Machine-learning estimates, not calculations

{"formula": "monoclinic HfO2", "sg": "P21/c", "case": "I on O's site next to interstitial Li", "xc": "ML-HSE06", "remark": "shallow levels aren't counted", "ε(0/-2) − E_V [eV]": 5.5}